Surrogate-model predictions

Crystal; Functional; Remark; Result
Pm-3m ErMg(100) on R3m MoS2(0001); ML-r2SCAN+rVV10; this method failed a lab check: work of separation; work of interfacial separation 2.03 J/m²
orthorhombic Na2PtO2(001) on a tetragonal scandium vanadate (100) substrate; ML-r2SCAN+rVV10; -; work of interfacial separation 0.71 J/m²
tetragonal CuAu(001) on a bcc sodium(110) substrate; ML-r2SCAN+rVV10; -; work of interfacial separation 1.56 J/m²
chalcopyrite silver aluminum telluride (101) on a cubic aluminum arsenide (110) substrate; ML-r2SCAN+rVV10; -; work of interfacial separation 0.55 J/m²
Amm2 KNbO3(100) on Pm-3m SrTiO3(100); ML-r2SCAN+rVV10; -; work of interfacial separation 1.11 J/m²
fcc platinum(111) on a rhombohedral indium borate (10-11) substrate; ML-r2SCAN+rVV10; this method failed a lab check: work of separation; work of interfacial separation 1.19 J/m²
Fm-3m K2O(111) on Fm-3m KF(100); ML-r2SCAN+rVV10; -; work of interfacial separation 0.27 J/m²
cubic TiRu(111) on a hexagonal Ru7B3(0001) substrate; ML-r2SCAN+rVV10; -; work of interfacial separation 5.06 J/m²
V(110) on CdF2(111) (fluorite structure); ML-r2SCAN+rVV10; this method failed a lab check: a work of adhesion's change between two substrates; work of separation (WoS) 2.34 J/m²
Rh(001) on Al-ended Ta2AlC(0001) (211 MAX structure); ML-r2SCAN+rVV10; this method has passed no lab check, and failed one on pairs that react; work of separation (WoS) 5.67 J/m²
orthorhombic Cu3Sn(100) on a monoclinic zinc metavanadate (201) substrate; ML-r2SCAN+rVV10; this method failed a lab check: work of separation; work of interfacial separation 0.77 J/m²
hexagonal chromium aluminum carbide (0001) on an orthorhombic zirconium monosilicide (001) substrate; ML-r2SCAN+rVV10; -; work of interfacial separation 4.23 J/m²
I4/m Nb5Te4(100) on P4132 Nb3Al2C(100); ML-r2SCAN+rVV10; -; work of interfacial separation 1.63 J/m²
cubic iridium(110) on a hexagonal beryllium(10-11) substrate; ML-r2SCAN+rVV10; -; work of interfacial separation 5.27 J/m²
thallium(0001) on an yttrium diboride (10−11) substrate; ML-r2SCAN+rVV10; this method has passed no lab check, and failed one on pairs that react; work of separation (WoS) 1.47 J/m²
Fm-3m AcH2(110) on F-43m BN(110); ML-r2SCAN+rVV10; this method failed a lab check: work of separation; work of interfacial separation 1.11 J/m²
tetragonal BST50(110) [perovskite (100)] on a cubic copper niobium sulfide (100) substrate; ML-r2SCAN+rVV10; -; work of interfacial separation 1.03 J/m²
orthorhombic cobalt monoboride (210) on a tetragonal BaCu2O2(001) substrate; ML-r2SCAN+rVV10; this method failed a lab check: work of separation; work of interfacial separation 1.45 J/m²
tetragonal molybdenum disilicide (101) on a cubic YPt3(100) substrate; ML-r2SCAN+rVV10; -; work of interfacial separation 4.54 J/m²
monoclinic Pd7Se2(001) on a cubic SrN2O6(100) substrate; ML-r2SCAN+rVV10; this method failed a lab check: work of separation; work of interfacial separation 0.43 J/m²
tetragonal TiGa3(101) on a fcc lead(110) substrate; ML-r2SCAN+rVV10; -; work of interfacial separation 1.6 J/m²
trigonal zirconium disulfide (0001) on a hexagonal BaAgSb(0001) substrate; ML-r2SCAN+rVV10; -; work of interfacial separation 0.72 J/m²
Cmcm YGe(010) on P4/mmm CoPt(101); ML-r2SCAN+rVV10; -; work of interfacial separation 3.21 J/m²
triclinic Bi4O7(010) on a hexagonal thallium indium disulfide (0001) substrate; ML-r2SCAN+rVV10; -; work of interfacial separation 1.02 J/m²
tetragonal HgCdTe2(100) [zincblende (110)] on a zinc-blende beryllium telluride (110) substrate; ML-r2SCAN+rVV10; -; work of interfacial separation 0.17 J/m²
orthorhombic copper monotelluride (001) on a trigonal CaMg2As2(10-11) substrate; ML-r2SCAN+rVV10; this method failed a lab check: work of separation; work of interfacial separation 0.41 J/m²
orthorhombic Ti6Ge5(011) on a rhombohedral RbTbS2(10-14) substrate; ML-r2SCAN+rVV10; this method failed a lab check: work of separation; work of interfacial separation 1.31 J/m²
orthorhombic barium cerate (001) on an orthorhombic lanthanum yttrium oxide (001) substrate; ML-r2SCAN+rVV10; -; work of interfacial separation 2.44 J/m²
Pu2C3-type yttrium sesquicarbide (110) on a rhombohedral strontium nitride bromide (10-14) substrate; ML-r2SCAN+rVV10; this method failed a lab check: work of separation; work of interfacial separation 1.21 J/m²
Cmcm ZrGe2(010) on Pmmn Cu3Al(021); ML-r2SCAN+rVV10; -; work of interfacial separation 2.64 J/m²
Pm-3m HoTl(111) on P63/mmc Pt2Si3(0001); ML-r2SCAN+rVV10; -; work of interfacial separation 2.81 J/m²
tantalum nitride (10-11) [P-6m2] on a rhombohedral nickel chloride (0001) substrate; ML-r2SCAN+rVV10; this method failed a lab check: work of separation; work of interfacial separation 0.61 J/m²